These calculated values have been blurred a little, so none is exact

compound & symmetry & case & theory & remark & migration barrier (within the (0 0 1) plane) [eV] \\
\hline
TaN & #187 & diffusion of the Al_Ta-v_Ta complex, WC-type & approximate DFT (r2SCAN) & 2 of the search's elastic bands or relaxations gave no result, which could hide a lower path & 2.96 \\